Properties predicted by machine learning.

- Co2Pd6Te in C2/m: ML-DFT-r2SCAN predicted energy gap 0.00 eV
- melt-quenched amorphous Zr–Si–Hf–La–O (20.8 at.% Zr, 6.4 at.% Si, 5 at.% Hf, 1.3 at.% La and 66.4 at.% O): ML-r2SCAN with HSE06's shift (remark: a learned potential made the glass; this method failed a lab check) predicted Eg (Tauc) 5.30 eV